# Values estimated by a neural network for possibly hypothetical materials (not calculations)

Calculations on La<sub>2</sub>Se<sub>2</sub>S (Cmc2<sub>1</sub>) with ML-DFT-HSE06 yield a predicted electronic band gap of 1.88 eV.

With ML-r2SCAN+rVV10 with HSE06 band edges, we obtain for a Bi(01-12)/MgGeN<sub>2</sub>(010) stack (remark: this method failed a lab check) an n-type Schottky barrier height of 1.98 eV.

With ML-DFT-r2SCAN, we obtain for V<sub>4</sub>Au<sub>2</sub>C<sub>3</sub> (R-3m) a modulus of elasticity in shear of 96 GPa.

Calculations on a film of La<sub>2</sub>Sn<sub>5</sub> on InAlP<sub>2</sub>(110) with ML-DFT-r2SCAN yield a γ<sub>int</sub> of 0.15 J/m^2.